Estimated by a model fitted to DFT

a film of hexagonal Ti2AlC(0001) on cubic CsPbCl3(110) was studied in ML-r2SCAN+rVV10 (remark: this method failed a lab check: work of separation), where its work of separation W_sep equals 1.89 J/m^2. a film of monoclinic HfTe3(001) on tetragonal CsAgO(110) was studied in ML-r2SCAN+rVV10 (remark: this method failed a lab check: work of separation), where its work of separation W_sep equals 0.38 J/m^2.